TiCuAu₄ in P4/mmm; ML-r2SCAN; shear modulus 33.7 GPa
Fm-3m Yb(100) on Fd-3m Bi2Ir2O7(100); ML-r²SCAN+rVV10 (remark: this method failed a lab check); work per unit area to separate the interface into two free surfaces 5.44 J/m2
Ta3V2CrC in Fd-3m, neutral Cr vacancy, Cr-rich; ML-r2SCAN; defect formation enthalpy ΔHf 2.47 eV
AgVO₃·H₂O in Pnma, substitutional nitrogen impurity at the oxygen site, growth conditions most conducive to defect formation; ML-r²SCAN+rVV10 with HSE06 band edges (remark: further charges may be stable); defect formation energy E^f for a mid-gap Fermi level 3.55 eV
ZnMgGeO₄ in P4₁22; ML-r²SCAN+U (remark: without LO-TO splitting); ω_max(Γ) 732 cm⁻¹
Zn3Se2S in Cc, S on Zn's site; ML-HSE06 (remark: further charges may be stable); donor level (+/0) above Ev 0.51 eV
MgZrPd₂Sb₂ in I4̄2d, antimony vacancy; ML-HSE06 (remark: further charges may be stable); donor level (+/0) above Ev 0.18 eV
MgI₂ (magnesium iodide) in P3̄m1; ML-r²SCAN+rVV10; isotropic average of the lattice thermal conductivity tensor at room temperature without isotopic disorder (phonon Boltzmann equation, r2SCAN meta-GGA) 2.71 W/(m K)
hexagonal MoSe₂(0001) on a cubic AgCl(110) substrate; ML-r²SCAN+rVV10 with HSE06 band edges; valence band lineup (film measured from the substrate) 0.70 eV
ScNb₂W₂ in P4/mbm; ML-r2SCAN; shear modulus 59 GPa
junction between LaScO₃ and LaAl₀.₇₅Lu₀.₂₅O₃ on YGa₀.₂₅Lu₀.₇₅O₃(001); an ML model of a dielectric-dependent hybrid+SOC (remark: this method failed a lab check); valence band lineup (first layer measured from the second layer) -0.20 eV
MAX-phase Sc₂GaC; ML-r2SCAN; αV/3 at room temperature 10.4 ppm/K